{"formula": "ZnBa2GeS4", "sg": "I-42m", "case": "Ba–Zn exchange defect, charge: 0", "xc": "ML-DFT-r2SCAN", "defect formation energy E_form of a closely spaced antisite pair [eV]": 2.9}
{"formula": "Ca6InMg2 intermetallic", "sg": "Immm", "case": "In–Mg exchange defect, charge: 0", "xc": "ML-DFT-r2SCAN", "defect formation energy E_form of a closely spaced antisite pair [eV]": 0.1}
{"formula": "Ca3CuZn", "sg": "C2/m", "case": "Cu and Ca on each other's sites, charge: 0", "xc": "ML-DFT-r2SCAN", "defect formation energy E_form of a closely spaced antisite pair [eV]": 1.6}
{"formula": "PaZr5 intermetallic", "sg": "P6/mmm", "case": "Pa–Zr exchange defect, charge: 0", "xc": "ML-DFT-r2SCAN", "defect formation energy E_form of a closely spaced antisite pair [eV]": 0.1}
{"formula": "YGaO3", "sg": "P63cm", "case": "Ga and Y on each other's sites, charge: 0", "xc": "ML-DFT-r2SCAN", "defect formation energy E_form of a closely spaced antisite pair [eV]": 1.8}
{"formula": "BiCu5Ca3P2S12", "sg": "P1", "case": "P–S exchange defect, charge: 0", "xc": "ML-DFT-r2SCAN", "defect formation energy E_form of a closely spaced antisite pair [eV]": 2.5}
{"formula": "Lu2Rh4IrB4 (lutetium rhodium iridium boride)", "sg": "Fmmm", "case": "Ir–Rh exchange defect, charge: 0", "xc": "ML-DFT-r2SCAN", "defect formation energy E_form of a closely spaced antisite pair [eV]": 0.0}
{"formula": "Zr3Ru2Ga3 intermetallic", "sg": "P63/mcm", "case": "Ru–Zr exchange defect, charge: 0", "xc": "ML-DFT-r2SCAN", "defect formation energy E_form of a closely spaced antisite pair [eV]": 2.3}
{"formula": "Mg3Zn6CoPt10 intermetallic", "sg": "C2/m", "case": "Pt–Mg exchange defect, charge: 0", "xc": "ML-DFT-r2SCAN", "defect formation energy E_form of a closely spaced antisite pair [eV]": 1.2}
{"formula": "In15Co4Rh2 intermetallic", "sg": "P63/mmc", "case": "In–Co exchange defect, charge: 0", "xc": "ML-DFT-r2SCAN", "defect formation energy E_form of a closely spaced antisite pair [eV]": 1.7}
{"formula": "In3Te2Se2", "sg": "C2/m", "case": "Te–In exchange defect, charge: 0", "xc": "ML-DFT-r2SCAN", "defect formation energy E_form of a closely spaced antisite pair [eV]": 1.9}
{"formula": "CuRuO5 (copper ruthenium oxide)", "sg": "P2/m", "case": "Ru–Cu exchange defect, charge: 0", "xc": "ML-DFT-r2SCAN", "defect formation energy E_form of a closely spaced antisite pair [eV]": 1.5}
{"formula": "CsAsS2", "sg": "P-1", "case": "Cs–As exchange defect, charge: 0", "xc": "ML-r²SCAN+rVV10", "defect formation energy E_form of a closely spaced antisite pair [eV]": 1.7}
{"formula": "Nb2Sb3S2", "sg": "P4122", "case": "Sb–Nb exchange defect, charge: 0", "xc": "ML-DFT-r2SCAN", "defect formation energy E_form of a closely spaced antisite pair [eV]": 4.0}
{"formula": "LiZn2InTe4 (lithium zinc indium telluride)", "sg": "P21/c", "case": "In–Zn exchange defect, charge: 0", "xc": "ML-r²SCAN+rVV10", "defect formation energy E_form of a closely spaced antisite pair [eV]": 0.2}
{"formula": "HfZr2InN (hafnium zirconium indium nitride)", "sg": "P4/mmm", "case": "Hf–In exchange defect, charge: 0", "xc": "ML-DFT-r2SCAN", "defect formation energy E_form of a closely spaced antisite pair [eV]": 2.3}
{"formula": "SrEr2O4", "sg": "Pnma", "case": "O and Er on each other's sites, charge: 0", "xc": "ML-r²SCAN+rVV10", "defect formation energy E_form of a closely spaced antisite pair [eV]": 10.0}
{"formula": "In2Ga3Sn15", "sg": "P63/mcm", "case": "Ga and Sn on each other's sites, charge: 0", "xc": "ML-DFT-r2SCAN", "defect formation energy E_form of a closely spaced antisite pair [eV]": 0.0}
{"formula": "orthorhombic barium digermanide", "case": "Ge–Ba exchange defect, charge: 0", "xc": "ML-DFT-r2SCAN", "defect formation energy E_form of a closely spaced antisite pair [eV]": 3.4}
{"formula": "Ti9Ca10H4O26", "sg": "Pm", "case": "H–Ca exchange defect, charge: 0", "xc": "ML-DFT-r2SCAN", "defect formation energy E_form of a closely spaced antisite pair [eV]": 2.3}
{"formula": "Pd6PtCu", "sg": "Fm-3m", "case": "Pd and Pt on each other's sites, charge: 0", "xc": "ML-DFT-r2SCAN", "defect formation energy E_form of a closely spaced antisite pair [eV]": 0.0}
{"formula": "TaIr", "sg": "Fd-3m", "case": "Ta and Ir on each other's sites, charge: 0", "xc": "ML-DFT-r2SCAN", "defect formation energy E_form of a closely spaced antisite pair [eV]": 1.2}
{"formula": "RuBiTeO6", "sg": "P-31c", "case": "Ru–Te exchange defect, charge: 0", "xc": "ML-DFT-r2SCAN", "defect formation energy E_form of a closely spaced antisite pair [eV]": 1.2}
{"formula": "eta-carbide-type Cu2Ti4O", "case": "Cu–Ti exchange defect, charge: 0", "xc": "ML-DFT-r2SCAN", "defect formation energy E_form of a closely spaced antisite pair [eV]": 1.4}